In place of calculations or measurements, all entries below give a machine-learned model's estimate of what the named method would yield. Some random noise has been added.

Here the segregation energy (dopant energy at the best interface site minus that inside the semiconductor) for the ZrSi/Ge(001) interface with a single Be atom replacing Ge (remark: an idealized interface) is given by ML-predicted r2SCAN as -0.7 eV.
ML-predicted r2SCAN dopant segregation energy (positive if the dopant prefers the semiconductor interior to every interface site) for Bi on a host lattice site where TiPt3 meets Si(001) (remark: an idealized interface): -0.8 eV.
The predicted bulk-to-interface segregation energy for an interface between Ni and SiGe(110) containing an interstitial Ta atom (remark: an idealized interface), using ML-predicted r2SCAN, is about -2.4 eV.
ML-predicted r2SCAN | an interface between Na (bcc) and Ge(111) containing substitutional As (remark: an idealized interface) | bulk-to-interface segregation energy | -1.4 eV
Here the segregation energy (best interface site versus semiconductor bulk, negative values favour pile-up) for the C-on-Si substitution in the interfacial region of PdSn4/Si(110) (remark: an idealized interface) is given by ML-predicted r2SCAN as -1.2 eV.
The dopant segregation energy (best interface site relative to the semiconductor interior, negative if the interface is preferred) that ML-predicted r2SCAN assigns to an interstitial S atom at the interface of Ir on Si(110) (remark: an idealized interface) is -0.1 eV.
For the dopant segregation energy (positive if the dopant prefers the semiconductor interior to every interface site) for the Al_i defect at the buried interface of PdGa5 (relaxed from COD 1522867)-covered Si(110) (remark: an idealized interface), the ML-predicted r2SCAN value is about -2.5 eV.
[ML-predicted r2SCAN] The segregation energy for Zn at an interstitial site at the interface of Si(110) with an overlayer of Mg (hcp) (remark: an idealized interface) is -2.0 eV.
Estimated segregation energy (final minus initial energy as the dopant leaves the semiconductor interior for the best interface site) for an interface between Hf2Au (relaxed from COD 1510176) and Si(110) containing an interstitial Li atom (remark: an idealized interface) (ML-predicted r2SCAN): -1.07 eV.
As for an interstitial Li atom at the Ge(111) face beneath a layer of CoSi (remark: an idealized interface), the interface segregation energy (lowest-energy interface site minus semiconductor bulk site) with ML-predicted r2SCAN comes out at -0.2 eV.
Within ML-predicted r2SCAN, the segregation energy (minimum dopant energy over interface sites minus its energy within the semiconductor) for an extra Ni atom between lattice sites at the buried interface of YB2-covered Si(001) (remark: an idealized interface) comes to -1.7 eV.
